Estimated by a model fitted to DFT

[ML-estimated DFT-r2SCAN] bixbyite yttrium sesquioxide (space group Ia-3), interstitial vanadium diffusion, neutral charge state: migration barrier = 1.59 eV
[estimated DFT-r2SCAN] gallium monophosphide, interstitial Ta (Ta_i) diffusion, 1+ charge state: migration barrier = 1.46 eV
[estimated DFT-r2SCAN] bulk 2H-tungsten(IV) selenide (space group P6_3/mmc), interstitial Hf (Hf_i) diffusion, neutral charge state: migration barrier = 1.72 eV
[ML-estimated DFT-HSE06] zinc telluride, interstitial Al (Al_i) diffusion, 1+ charge state: migration barrier = 0.95 eV
[ML-estimated DFT-HSE06] tetragonal tin(II) oxide (space group P4/nmm), interstitial Ge (Ge_i) diffusion, 2+ charge state: migration barrier = 0.99 eV
[ML-DFT-r2SCAN] β-gallium sesquioxide (space group C2/m), interstitial He (He_i) diffusion, neutral charge state: migration barrier = 0.52 eV
[ML-DFT-HSE06] AlAs (space group F-43m), Be migration by the interstitial mechanism, zinc-blende, charge 0: migration barrier = 0.64 eV
[estimated DFT-r2SCAN] gallium mononitride, diffusion of the Fe_Ga-V_Ga complex, 2+ charge state: migration barrier = 2.75 eV